Machine-learning estimates, not calculations

According to surrogate r2SCAN+rVV10, P42/nmc ZrO2(100) on Pm-3m TlCl(100) has a work of separation of 0.34 J/m². At the surrogate r2SCAN+rVV10 level, the TiPtGe(110) (F-43m)/CdSiAs2(101) (I-42d) interface shows a work of separation of 1.61 J/m². At the surrogate r2SCAN+rVV10 level, F-43m ScAuSn(110) on Fm-3m Mg2Si(110) shows a work of separation of 2.38 J/m². At the surrogate r2SCAN+rVV10 level, P-3m1 Nd2O2Se(01-11) on Pm-3m SrTiO3(100) shows a work of separation of 1.5 J/m². According to surrogate r2SCAN+rVV10, a K(110)/ThO2(110) (fluorite type) stack (remark: this method failed a lab check: a work of adhesion's change between two substrates) has a work of separation of 0.55 J/m². At the surrogate r2SCAN+rVV10 level, the NaI(100) (Fm-3m)/PbSe(110) (Fm-3m) interface shows a work of separation of 0.27 J/m². According to surrogate r2SCAN+rVV10, Y(0001) on MoB2(01−12) (rhombohedral MoB2 structure) (remark: this method has passed no lab check, and failed one on pairs that react) has a work of separation of 3.59 J/m². According to surrogate r2SCAN+rVV10, the As2Te3(201) (C2/m)/ZnS(110) (F-43m) interface has a work of separation of 0.24 J/m². According to surrogate r2SCAN+rVV10, the Ni3S2(10-11) (R32)/NbRh3(110) (Pm-3m) interface has a work of separation of 2.83 J/m². According to surrogate r2SCAN+rVV10, the Fe(110) (Im-3m)/HfB12(100) (Fm-3m) interface has a work of separation of 4.84 J/m². According to surrogate r2SCAN+rVV10, the BaSnF6(01-12) (R-3)/YN(100) (Fm-3m) interface has a work of separation of 0.7 J/m². At the surrogate r2SCAN+rVV10 level, the LaRh2(111) (Fd-3m)/Nb2GaC(0001) (P6_3/mmc) interface shows a work of separation of 3.38 J/m². At the surrogate r2SCAN+rVV10 level, the MoP(10-10) (P-6m2)/Zn(0001) (P6_3/mmc) interface shows a work of separation of 1.42 J/m². At the surrogate r2SCAN+rVV10 level, Pm-3m ThRh3(111) on Fd-3m MgCu2(111) shows a work of separation of 3.58 J/m². According to surrogate r2SCAN+rVV10, P63/mmc NiAs(10-11) on Cmcm ZrTe5(010) has a work of separation of 0.68 J/m². According to surrogate r2SCAN+rVV10, the ScPt3(110) (Pm-3m)/TaNi3(010) (Pmmn) interface has a work of separation of 4.68 J/m².